crystal  space group  system  method  remark  result
copper dialuminide (110)/hexagonal gallium nitride (112̄0)  -  -  ML-r2SCAN+rVV10 with HSE06 band edges  this method failed a lab check  n-type Schottky barrier 0.96 eV
junction between PbZr₀.₂₅Ge₀.₇₅O₃ and Ba₀.₅Sr₀.₅Ti₀.₂₅Ge₀.₇₅O₃, strained to BaTiO₃ (001)  -  -  an ML model of a dielectric-dependent hybrid + SOC  this method failed a lab check  valence band lineup (PbZr₀.₂₅Ge₀.₇₅O₃ measured from Ba₀.₅Sr₀.₅Ti₀.₂₅Ge₀.₇₅O₃) 0.59 eV
FrCu4AsS4  P-1  B on As's site  ML-HSE06 hybrid DFT  further charges may be stable  acceptor ionization energy (0/1-) 0.88 eV
Y3Zn  Pnma  -  ML-r2SCAN meta-GGA  -  estimated band gap E_g 0.00 eV